Machine-learning estimates, not calculations

ML-r2SCAN+rVV10 predicts that P6/mmm La10Si8O3(10-10)/I4/mmm NbGa3(101) has an ideal work of separation of 2.5 J/m². ML-r2SCAN+rVV10 predicts that P63/mmc Os(10-11) on Im-3m K(100) has an ideal work of separation of 1.4 J/m². ML-r2SCAN+rVV10 gives the interface between Rh(111) and ZnGa2O4(001) (remark: this method failed a lab check: a work of adhesion's change between two substrates) an ideal work of separation of 1.4 J/m². ML-r2SCAN+rVV10 predicts that Pmn21 Cu2CdSiSe4(010)/Pnma YF3(101) has an ideal work of separation of 0.3 J/m². ML-r2SCAN+rVV10 gives I4/m Hf5Te4(110)/P4/nmm BiOF(001) (remark: this method failed a lab check: work of separation) an ideal work of separation of 0.9 J/m². ML-r2SCAN+rVV10 gives Pm-3m SmRh(111)/Fm-3m PbSe(100) (remark: this method failed a lab check: work of separation) an ideal work of separation of 1.8 J/m². ML-r2SCAN+rVV10 gives F-43m InP(110)/Pna21 BiInO3(010) an ideal work of separation of 1.4 J/m². ML-r2SCAN+rVV10 predicts that P63/mmc Dy(10-10)/P-6m2 MoP(10-11) has an ideal work of separation of 3.5 J/m². ML-r2SCAN+rVV10 gives Pm-3m Fe4N(111) on Pm-3m ZrIr3(100) an ideal work of separation of 5.7 J/m². ML-r2SCAN+rVV10 predicts that the interface between Ca(001) and baddeleyite-structured HfO2(−111) (remark: this method failed a lab check: a work of adhesion's change between two substrates) has an ideal work of separation of 1.3 J/m². ML-r2SCAN+rVV10 predicts that Fm-3m Co2MnSi(110)/P-4m2 Ga2AsP(112) [zincblende (110)] (remark: this method failed a lab check: work of separation) has an ideal work of separation of 2.2 J/m². ML-r2SCAN+rVV10 predicts that P-3m1 SnSe2(0001)/Fm-3m LiF(100) has an ideal work of separation of 0.2 J/m². ML-r2SCAN+rVV10 gives Pm-3m LaPd3(100)/P-6m2 WC(10-11) an ideal work of separation of 3.7 J/m². ML-r2SCAN+rVV10 predicts that Pbam Ca2SnO4(010)/R-3m KLaS2(10-14) has an ideal work of separation of 0.8 J/m². ML-r2SCAN+rVV10 predicts that P-3m1 CaMg2As2(0001)/Pnma Sn2S3(001) has an ideal work of separation of 0.5 J/m². ML-r2SCAN+rVV10 predicts that Fm-3m ZrB12(110) on Pbca HfO2(010) (remark: this method failed a lab check: work of separation) has an ideal work of separation of 2.7 J/m². ML-r2SCAN+rVV10 predicts that I4/mcm Hf2Ge(112)/P42/mnm Ti2N(210) has an ideal work of separation of 3.7 J/m². ML-r2SCAN+rVV10 predicts that P4/mmm CuAu(001)/R-3m RbLaSe2(0001) (remark: this method failed a lab check: work of separation) has an ideal work of separation of 0.3 J/m². ML-r2SCAN+rVV10 predicts that P63/mmc Lu(0001)/Fm-3m LiI(111) (remark: this method failed a lab check: work of separation) has an ideal work of separation of 0.7 J/m². ML-r2SCAN+rVV10 gives the interface between In(101) and NaCl(110) (remark: this method failed a lab check: a work of adhesion's change between two substrates) an ideal work of separation of 0.3 J/m². ML-r2SCAN+rVV10 gives the interface between Zn(0001) and Sn-terminated CaSnO3(010) (remark: this method failed a lab check: a work of adhesion's change between two substrates) an ideal work of separation of 1.1 J/m². ML-r2SCAN+rVV10 gives P4/mbm V3B2(110)/P63/mmc K3Sb(0001) (remark: this method failed a lab check: work of separation) an ideal work of separation of 1 J/m². ML-r2SCAN+rVV10 predicts that Pm-3m Ti3AlN(100)/Fm-3m Pt(110) has an ideal work of separation of 5.2 J/m². ML-r2SCAN+rVV10 gives P63/mmc C(0001)/Cmcm InPO4(112) (remark: this method failed a lab check: work of separation) an ideal work of separation of 0.3 J/m².